CdZn4S5 (P-4m2), temperature: 300
functional: ML-r2SCAN meta-GGA
κL (avg., isotopically pure, 300 K, r2SCAN-BTE): 14.0 W/m-K

NaAsF6 (R-3), at 300 K
functional: ML-r2SCAN meta-GGA
lattice thermal conductivity κ_pure of isotopically pure material: 1.23 W/m-K

Al2Ga4Ge3Sb6 (Imm2, orthorhombic), temperature: 300
functional: ML-r2SCAN meta-GGA
κL (avg., isotopically pure, 300 K, r2SCAN-BTE): 23.5 W/m-K

calcium zinc sulfide (Ca2ZnS3) (Cc, monoclinic), at 300 K
functional: ML-r2SCAN+rVV10
lattice thermal conductivity κ_pure of isotopically pure material: 2.38 W/m-K

Cs16Be3Si3Sn2Sb14 (P-1, triclinic)
functional: ML-r2SCAN meta-GGA
κL (avg., isotopically pure, 300 K, r2SCAN-BTE): 0.260 W/m-K

rubidium potassium gold antimonide (RbK2Au3Sb2) (R-3m, rhombohedral)
functional: ML-r2SCAN+rVV10
κL (avg., isotopically pure, 300 K, r2SCAN-BTE): 0.48 W/m-K

Mg8Ni5S12O (R-3m, rhombohedral), at 300 K
functional: ML-r2SCAN+U
lattice thermal conductivity κ_pure of isotopically pure material: 4.5 W/m-K

AlIn4B3P8 (P-42_1c, tetragonal), at 300 K
functional: ML-r2SCAN meta-GGA
lattice thermal conductivity κ_pure of isotopically pure material: 23.3 W/m-K

nickel gallium sulfide (NiGa2S4) (P-3m1, trigonal), at 300 K
functional: ML-r2SCAN+rVV10
lattice thermal conductivity κ_pure of isotopically pure material: 19.5 W/m-K

Sr2TiH2C4O12 (R3, rhombohedral), at 300 K
functional: ML-r2SCAN meta-GGA
lattice thermal conductivity κ_pure of isotopically pure material: 1.29 W/m-K

cesium copper oxide (Cs3Cu2O5) (Pbcm, orthorhombic), at 300 K
functional: ML-r2SCAN+U
lattice thermal conductivity κ_pure of isotopically pure material: 1.02 W/m-K

calcium gallium selenide (CaGa2Se4) (R-3m, rhombohedral), at 300 K
functional: ML-r2SCAN+rVV10
lattice thermal conductivity κ_pure of isotopically pure material: 7.7 W/m-K